These calculated values have been blurred a little, so none is exact

h-BN (P6_3/mmc, No. 194), boron on the nitrogen site complexed with nitrogen on the boron site / approximate HSE / pairing energy for B_N^0 + N_B^+ -> (B_N–N_B)^+ (energy released on pairing) 5.57 eV
α-Al2O3 (R-3c), N on O's site next to interstitial H / approximate HSE / pairing energy for N_O^0 + H_i^+ -> (N_O–H_i)^+ (energy released on pairing) 0.29 eV
monoclinic ZrO2 (P2_1/c, No. 14), scandium replacing zirconium complexed with an oxygen vacancy / approximate HSE / pairing energy for Sc_Zr^- + V_O^0 -> (Sc_Zr–V_O)^- (energy released on pairing) -0.25 eV
wurtzite AlN (P6_3mc, No. 186), aluminum–nitrogen divacancy / approximate HSE (remark: v_Al can rearrange into a lower defect) / pairing energy for neutral pair from neutral constituents (energy released on pairing) 5.45 eV